ML estimates for possibly hypothetical materials:

[ML-DFT (r2SCAN)] elemental iron (Fm-3m, No. 225), Zn in dilute solid solution: heat of solution with respect to the pure elemental solute = 0.24 eV
[ML-DFT (r2SCAN)] V3W3La4Si2(11-21) surface (P-6m2, No. 187): γ_surf = 1.39 J/m2
[ML-r²SCAN with hybrid band edges] Ca0.5Sc0.5O1.07N0.12 on a Si substrate (remark: a learned potential made the glass; this method failed a lab check): barrier height for electrons going from Si to Ca0.5Sc0.5O1.07N0.12 = 1.39 eV
[ML-r²SCAN+rVV10 with HSE06 band edges] CaF2(110)/CaS(100) interface: barrier height for holes going from CaF2 to CaS = -4.75 eV
[ML-DFT (r2SCAN)] non-crystalline Hf0.75Zr0.1Al0.08Si0.07O1.96 (remark: a learned potential made the glass): static relative permittivity ε_r = 17.6
[ML-DFT (r2SCAN)] Ir8Zr3Sc5 (R-3m, No. 166): mean linear CTE at room temperature = 8.1 10⁻⁶/K
[ML-DD-r²SCANH with spin-orbit coupling] Ag2NaSbS4 (P-1, No. 2): estimated band gap = 1.95 eV
[ML-DFT-PBEsol] CeHf4N5 (I4/m, No. 87): ρ(300 K) = 17.3 μΩ cm